Calculated results with some random noise added

With approximate HSE06, we obtain for silicon in place of one hafnium atom paired with a fluorine interstitial in monoclinic HfO2 (space group P21/c) (remark: Si_Hf–F_i(+2) can rearrange into a lower defect; the host may rearrange around Si_Hf–F_i(0); Si_Hf–F_i can rearrange into a lower defect; the host may rearrange around Si_Hf–F_i(+2)) a position of the +2/0 level above the VBM of 0.14 eV.
Calculations on a single Mg atom replacing Sc adjacent to a vacancy on the O sublattice in cubic Sc2O3 with approximate HSE06 yield a transition level above valence band (0/-1) of 4.38 eV.
Calculations on Si on the C sublattice immediately neighbouring substitutional As on the C site in diamond with approximate HSE06 yield a position of the +1/-1 level above the VBM of 4.5 eV.
With approximate HSE06, we obtain for a nearest-neighbor pair of Ca in place of one Ga atom and C at a N site in wurtzite GaN (remark: C_N–Ca_Ga(+4) may not be converged) a thermodynamic charge transition level (+4/+2) from the valence band of 0.97 eV.
Calculations on a complex of Ga at a Hf site and Y replacing a Zr atom in HfZrO4 (space group Pc) (an ordered alloy) with approximate HSE06 (remark: the host may rearrange around Ga_Hf–Y_Zr(+1)) yield a location of ε(+1/0) above the valence band edge of 0.39 eV.
With approximate HSE06, we obtain for As vacancy in cubic BAs (space group F-43m) (remark: v_As(+1) can rearrange into a lower defect; v_As(0) can rearrange into a lower defect) a ε(+1/0) referenced to the valence band edge of 0.93 eV.
With approximate HSE06, we obtain for a single Ga vacancy paired with Be occupying one Ga site at nearest-neighbour distance in β-Ga2O3 (remark: Be_Ga–v_Ga(0) can rearrange into a lower defect; Be_Ga–v_Ga can rearrange into a lower defect) a location of ε(0/-2) above the valence band edge of 1.49 eV.
With approximate HSE06, we obtain for N occupying one O site next to a single Al atom replacing Ti in anatase TiO2 a transition level above valence band (+1/-2) of 2.37 eV.
With approximate HSE06, we obtain for the nearest-neighbour pair of Au occupying one Si site and interstitial Fe in diamond cubic Si (space group Fd-3m) a transition level above valence band (+1/0) of 0.21 eV.
Calculations on a nearest-neighbor pair of a vacant B site and Al replacing a B atom in h-BN (space group P63/mmc) with approximate HSE06 (remark: Al_B–v_B(0) has rearranged away from the named sites) yield a 0/-1 thermodynamic level (from VBM) of 3.19 eV.
Calculations on the O_N-V_N complex in 2H-AlN with approximate HSE06 yield a (+2/+1) level measured from the valence band maximum of 3.48 eV.
With approximate HSE06, we obtain for N in place of one O atom paired with Si substituting for Ga in InGaZnO4 (space group P2/m) (an ordered alloy) a thermodynamic +1/0 level above the valence band of 0.9 eV.
With approximate HSE06, we obtain for silicon substituting for carbon paired with an oxygen interstitial in 4H-SiC an energy of the 0/-2 transition above the valence band top of 2.73 eV.
With approximate HSE06, we obtain for a complex of Mg in place of one Zr atom and a Mg atom occupying a Zr site in monoclinic ZrO2 (remark: the host may rearrange around Mg_Zr–Mg_Zr(-1)) a ε(-1/-2) above the valence band maximum of 1.61 eV.